Estimates for ideal, clean interfaces

| formula | functional | remark | W_sep [J/m^2] |
|---|---|---|---|
| BaSe (100) with a hexagonal NbN (10-10) overlayer | estimated r2SCAN+rVV10 | this method failed a lab check: work of separation | 0.73 |
| SrCaSi (100) with a cubic GaN (110) overlayer | estimated r2SCAN+rVV10 | - | 1.71 |
| Li (110) on a MoB (110) (α-MoB structure) substrate | estimated r2SCAN+rVV10 | this method has passed no lab check, and failed one on pairs that react | 2.44 |
| KI (100) with a HoMg (100) overlayer | estimated r2SCAN+rVV10 | this method failed a lab check: work of separation | 0.34 |
| OsAl2 (001) with a Nb3Al2C (100) overlayer | estimated r2SCAN+rVV10 | this method failed a lab check: work of separation | 3.73 |
| CrO2 (101) with a Nb3Sn (100) overlayer | estimated r2SCAN+rVV10 | - | 3.93 |
| Sr (001) on an Al2O3 (11−20) (corundum structure) substrate | estimated r2SCAN+rVV10 | this method failed a lab check: a work of adhesion's change between two substrates | 1.32 |
| SrTa4O11 (10-12) with a hexagonal MoS2 (0001) overlayer | estimated r2SCAN+rVV10 | - | 0.36 |
| PdSe (100) with a NaYS2 (0001) overlayer | estimated r2SCAN+rVV10 | - | 0.52 |
| P63/mmc MoS2(0001) on P63/mmc LiNbO2(0001) | estimated r2SCAN+rVV10 | - | 0.68 |
| P63/mmc Ta2AlC(0001) on F-43m GaAs(100) | estimated r2SCAN+rVV10 | this method failed a lab check: work of separation | 3.16 |
| Mo2B (001) with an YPo (100) overlayer | estimated r2SCAN+rVV10 | - | 2.12 |
| MgRh2O4 (110) with a KCl (110) overlayer | estimated r2SCAN+rVV10 | - | 1.03 |
| Sr2B2O5 (001) with a MgGeN2 (010) overlayer | estimated r2SCAN+rVV10 | - | 1.05 |
| NdScO3 (001) with a SnO2 (100) overlayer | estimated r2SCAN+rVV10 | - | 2.48 |
| KF (100) with a Zr2Ni (211) overlayer | estimated r2SCAN+rVV10 | this method failed a lab check: work of separation | 0.63 |
| Cmc21 Ag5SbS4(010) on R-3m Bi2Te3(0001) | estimated r2SCAN+rVV10 | - | 0.25 |
| SrF2 (110) with an YP (100) overlayer | estimated r2SCAN+rVV10 | this method failed a lab check: work of separation | 0.91 |
| RbLaS2 (10-14) with a V2B3 (111) overlayer | estimated r2SCAN+rVV10 | this method failed a lab check: work of separation | 1.03 |
| Ni(001) on PdSi(011) (MnP structure) | estimated r2SCAN+rVV10 | this method has passed no lab check, and failed one on pairs that react | 3.74 |
| Ni3Se2 (10-11) with a TaNi2 (001) overlayer | estimated r2SCAN+rVV10 | - | 2.58 |
| ScNiBi (110) with an YB12 (110) overlayer | estimated r2SCAN+rVV10 | this method failed a lab check: work of separation | 2.67 |
| Cmcm Ca3VN3(010) on P-3m1 La2O2S(01-11) | estimated r2SCAN+rVV10 | - | 0.81 |
| YbHg (110) with a ZrSi (010) overlayer | estimated r2SCAN+rVV10 | - | 2.12 |